Neural-network predictions for materials that may not exist (not first-principles results):

With ML-r2SCAN, we obtain for MoZn₂SrN₄(010) surface [Pc, No. 7] a surface formation energy of 0.90 J/m².
With ML-r2SCAN+rVV10, we obtain for the Cu₂SnTe₃ (010)/MgS (100) interface (remark: this method failed a lab check) a work of separation W_sep of 0.23 J/m².
Calculations on ZnNiY [P6₃/mmc, No. 194] with ML-PBEsol + spin-orbit coupling yield an intrinsic resistivity at 300 K of 27.4 μΩ cm.
With ML-r2SCAN with hybrid band edges, we obtain for amorphous Al₀.₆Sc₀.₄O₁.₅/1L MoTe₂ (remark: a learned potential made the glass; this method failed a lab check) a conduction band offset (insulator relative to the semiconductor) of 1.97 eV.
Calculations on C₉H₁₁NOS(1-10) surface [P-1, No. 2] (from the bulk band edges) with ML-r2SCAN yield a VBM depth below vacuum of 5.34 eV.
With ML-r2SCAN+rVV10, we obtain for amorphous Si₀.₆Te₀.₂₅Ga₀.₀₈S₀.₀₇ (remark: a learned potential made the glass) an E of 55 GPa.
With ML-RPBE, we obtain for AuMn₇N₂(001) surface [P4/mmm, No. 123] a ΔE_ads(CO) at the RPBE level of -1.20 eV.
With ML-r2SCAN, we obtain for Pt3Ga2 [R-3c] a formation energy of -0.59 eV atom⁻¹.
With ML-r2SCAN, we obtain for Yb₂Ta₃Nb₃Si₄Rh₁₀ [P2, No. 3] a formation energy of -0.79 eV atom⁻¹.
With ML-r2SCAN+rVV10, we obtain for Ca₄Mo₂Ag [P1, No. 1] a modulus of rigidity (G) of 16.6 GPa.
Calculations on CSb₃ [P-3m1, No. 164] with ML-r2SCAN+rVV10 yield a formation energy of 0.11 eV atom⁻¹.
With ML-r2SCAN+rVV10 with HSE06 band edges, we obtain for P63/mmc InSe(0001) on F-43m CdS(110) a valence-band edge of the film above that of the substrate of 0.79 eV.
Calculations on (La,Nb)Ox-inserted amorphous SiO₂/HfO₂ (inserted cations: 50% La, 50% Nb) with ML-r2SCAN (remark: a learned potential made the glass; this method failed a lab check; the HfO2 is largely crystalline) yield a threshold voltage shift ΔVth of -0.374 V.
With ML-r2SCAN+rVV10 with HSE06 band edges, we obtain for Hf₅Al₃N (10-10) on K₂Te (110) (remark: this method failed a lab check) an n-type SBH of 0.33 eV.
Calculations on Si₈Fe [R-3, No. 148] with ML-r2SCAN yield a predicted energy gap of 0.15 eV.
Calculations on R-3m KErTe2(10-14) on P-3m1 SnS2(0001) with ML-r2SCAN+rVV10 (remark: this method failed a lab check) yield a work of separation W_sep of 0.27 J/m².